Estimated by a model fitted to DFT

Compound  Space group  System  Functional  Result
C  Fd-3m  Re atom at an interstitial site, q = 0, diamond-cubic  ML-r2SCAN  long-range migration barrier 3.13 eV
ZnTe  F-43m  migration of interstitial Si, zinc-blende, charge 0  estimated HSE06  long-range migration barrier 0.56 eV
BN  -  Cd on interstitial sites with charge 0, zinc-blende  surrogate r2SCAN  migration energy 1.08 eV
GaN  P63mc  O_int carrying total charge +2, wurtzite  ML-estimated r2SCAN  hopping barrier for long-range diffusion 1.92 eV